Surrogate-model predictions

LaMg3 (100) on top of ScB2 (11-20) | ML-estimated r²SCAN+rVV10 | work of separation: 2.9 J m-2
Ima2 Sr2In2O5(100) on Fm-3m ThO2(110) | ML-estimated r²SCAN+rVV10 | work of separation: 2.1 J m-2
P4/mmm FePt(100) on R-3m Cs2O(10-14) | ML-estimated r²SCAN+rVV10 (remark: this method failed a lab check: work of separation) | work of separation: 1.6 J m-2
Cmcm NiB(010) on Pnma MoGe2(101) | ML-estimated r²SCAN+rVV10 | work of separation: 2.8 J m-2